Estimated by a model fitted to DFT

ML-predicted HSE06 predicts that a pair made of interstitial Fe and S substituting for Se in ZnSe has a binding energy (positive if they attract) (S_Se(0) + Fe_i(0) → S_Se–Fe_i(0)) of 0.14 eV.
ML-HSE06 gives a pair made of interstitial Cr and S substituting for Si in 3C-SiC (#216) (remark: shallow levels aren't counted) a transition level below conduction band (+2/+1) of 0.91 eV.
ML-HSE06 gives In on Ga's site next to interstitial C in wurtzite GaN (P63mc) (remark: shallow levels aren't counted) a transition level above valence band (+1/0) of 1.89 eV.
surrogate HSE06 gives a pair made of Ti substituting for Al and Fe substituting for Al in AlN (remark: shallow levels aren't counted) a transition level above valence band (+1/0) of 2.6 eV.
ML-predicted HSE06 predicts that a pair made of the O self-interstitial and Se substituting for O in monoclinic ZrO2 (#14) (remark: shallow levels aren't counted) has a transition level above valence band (+4/+2) of 0.95 eV.
estimated HSE06 predicts that a pair made of Si substituting for Ga and Hf substituting for Ga in β-Ga2O3 (#12) has a binding energy (positive if they attract) (Hf_Ga(+1) + Si_Ga(+1) → Hf_Ga–Si_Ga(+2)) of -0.28 eV.
ML-predicted HSE06 gives a pair made of Sb substituting for B and Ba substituting for B in zinc-blende BAs a binding energy (positive if they attract) (Fermi level at the valence band's top) of -0.38 eV.
ML-predicted HSE06 gives a vacancy of Hf next to interstitial Cu in HfZrO4 (Pc) (an ordered alloy) (remark: shallow levels aren't counted) a transition level below conduction band (-1/-2) of 3.84 eV.
ML-predicted HSE06 predicts that Sc on Ga's site next to interstitial Li in zinc-blende GaAs (F-43m) has a binding energy (positive if they attract) (between neutral defects) of 0.07 eV.
ML-estimated HSE06 predicts that C on O's site next to interstitial Be in alpha-Al2O3 (R-3c) has a binding energy (positive if they attract) (between neutral defects) of 6.88 eV.
ML-estimated HSE06 predicts that a pair made of Sr substituting for Mo and Sn substituting for Mo in 2H-MoS2 has a binding energy (positive if they attract) (Sn_Mo(-1) + Sr_Mo(-1) → Sn_Mo–Sr_Mo(-2)) of 0.51 eV.
estimated r2SCAN gives diffusion of interstitial Cl in MgO (-1 charge state) a migration barrier of 1.46 eV.
ML-HSE06 gives a pair made of interstitial F and S substituting for O in α-quartz SiO2 (#154) (remark: shallow levels aren't counted) a transition level above valence band (0/-1) of 3.44 eV.
surrogate HSE06 predicts that a pair made of interstitial H and Cd substituting for Hf in HfO2 (#29) has a binding energy (positive if they attract) (Cd_Hf(+1) + H_i(+1) → Cd_Hf–H_i(+2)) of 0.27 eV.
ML-estimated HSE06 gives a pair made of K substituting for Si and a Hf-on-Si antisite in hafnon (HfSiO4) a binding energy (positive if they attract) (Hf_Si(0) + K_Si(-3) → Hf_Si–K_Si(-3)) of 0.3 eV.
ML-estimated HSE06 gives Ag on Si's site next to interstitial Co in diamond cubic Si (Fd-3m) (remark: shallow levels aren't counted) a transition level above valence band (0/-1) of 0.8 eV.